Predictions of a model fitted to DFT (not simulated directly).

- ScMgTi₂ (Cmcm, no. 63): ML-r²SCAN reflectance (450 nm) 55.3 %
- RbTl₂UBr₆ (P-1, no. 2): ML-r2SCAN+U distance to the next conduction band of its spin 0.18 eV
- Mg₃Nb₆O₁₁ (P-3m1, no. 164): ML-r²SCAN birefringence 0.393
- Tc3Ni3P2N4 (P2/m): ML-r²SCAN vibrational free energy (298 K) 38 meV/atom